Task: estimate the ML-r²SCAN result for ordered Hg<sub>0.5</sub>Mg<sub>0.5</sub>F<sub>2</sub> in I4/mcm (remark: without LO-TO splitting).
Answer: top zone-centre optical mode 487 cm-1

Q: What does ML-HSE06 give for Cl on O's site in MgTi2O5 in Cmcm (remark: further charges may be stable)?
A: The (1+/0) level relative to the valence band maximum is 4.01 eV.

Q: What does ML-r2SCAN+rVV10 give for P63/mmc Ru(10-11) on Pnma Ru2Si(010) (remark: this method failed a lab check)?
A: The work of separation is 5.50 J m⁻².

Q: What does ML-r2SCAN+rVV10 with HSE06 band edges give for Fm-3m CaS(100) on a Fm-3m MnSe(100) substrate?
A: The valence-band edge of CaS above that of MnSe is -1.69 eV.

Task: estimate the ML-HSE06 result for NiAgB<sub>2</sub>O<sub>4</sub> in Fmmm.
Answer: high-frequency dielectric constant ε<sub>∞</sub> 3.86

Q: What does an ML model of a learned potential give for amorphous Si47Y25Al18Ti10 oxynitride with 5% N?
A: The density (d) is 3.28 g/cm3.

Q: What does ML-r²SCAN give for a (310) slab of AgCuSe in C2/m?
A: The surface energy σ is 0.26 J m⁻².

Task: estimate the ML-r²SCAN result for Sm<sub>2</sub>Pd<sub>2</sub>In in P4/mbm.
Answer: room-temperature resistivity 39.7 μΩ·cm

Q: What does ML-RPBE give for the (10-3) surface of Ba5B in P21/c?
A: The surface energy σ is 0.21 J m⁻².

Task: estimate the ML-r²SCAN result for melt-quenched amorphous SiLaTaO<sub>x</sub> (Si:La:Ta = 51:46:3) (remark: a learned potential made the glass).
Answer: ΔE<sub>form</sub> -3.34 eV/atom

Q: What does ML-r²SCAN give for YIr<sub>3</sub>Si<sub>2</sub> in Imma (remark: without LO-TO splitting)?
A: The top zone-centre optical mode is 491 cm-1.

Task: estimate the ML-r²SCAN result for AlBe on amorphous Al2O3 with 2 O/nm² between them (remark: a learned potential made the glass; this method failed a lab check).
Answer: Φ<sub>m</sub>,eff 3.57 eV

Q: What does ML-RPBE give for the (011) surface of TePd3Si4 in Pm?
A: The ΔE_OH* (RPBE) is -0.96 eV.

Task: estimate the ML-r²SCAN result for CdRaSe<sub>2</sub> in Pna2<sub>1</sub>.
Answer: valence-band hole effective mass 1.39 m₀

Task: estimate the ML-r2SCAN+rVV10 result for the Bi<sub>2</sub>TeSe<sub>2</sub> bilayer (remark: this method failed a lab check).
Answer: work of separation 0.291 J m⁻²

Q: What does ML-HSE06 give for melt-quenched amorphous As–Te–Se (42 at.% As, 40 at.% Te and 18 at.% Se) (remark: a learned potential made the glass)?
A: The estimated bandgap energy with band tails omitted is 1.53 eV.

Task: estimate the ML-r2SCAN+rVV10 result for C8H4Cl2CuI2S4 in C2/m.
Answer: modulus of elasticity in shear 6.6 GPa

Q: What does ML-HSE06 give for Sc2Zn3Ge8O6F14 in I4/m?
A: The high-frequency dielectric constant ε<sub>∞</sub> is 3.03.

Task: estimate the ML-r²SCAN result for a (110) slab of Cd<sub>27</sub>SeS<sub>26</sub> in F-43m.
Answer: valence band maximum below the vacuum level 6.21 eV

Q: What does ML-RPBE give for a (0001) slab of MgLa<sub>2</sub>C in P-3m1?
A: The H adsorption energy (RPBE) is -0.60 eV.

Task: estimate the ML-HSE06 result for a vacant zinc site in Sr<sub>9</sub>Cu<sub>2</sub>Zn<sub>4</sub>Te<sub>14</sub> in C2/m (remark: further charges may be stable).
Answer: (0/1−) level relative to the valence band maximum 0.21 eV

Q: What does ML-r²SCAN give for ordered Hf<sub>1.5</sub>Zr<sub>0.5</sub>C in Pm?
A: The enthalpy of formation is -0.76 eV/atom.

Q: What does ML-r2SCAN+rVV10 with HSE06 band edges give for Fm-3m ErAs(100) on Fm-3m RbCl(100) (remark: this method failed a lab check; 4f levels left out)?
A: The Schottky barrier to the conduction band is 1.65 eV.

Task: estimate the ML-r2SCAN+rVV10 result for melt-quenched amorphous Al–Ge–Te–Se (25 at.% Al, 23 at.% Ge, 21 at.% Te and 31 at.% Se) (remark: a learned potential made the glass).
Answer: Young modulus 35.9 GPa